{"compound": "TlOs(SO4)2", "space_group": "C2/m, no. 12", "method": "ML-DFT-r2SCAN", "estimated band gap Eg [eV]": 0.82}
{"compound": "junction between GaSb0.125As0.875 and InAs, pseudomorphic on GaAs(001)", "method": "ML-HSE06 + spin-orbit coupling", "remark": "this method failed a lab check", "valence band offset (GaAs0.875Sb0.125 relative to InAs) [eV]": -0.14}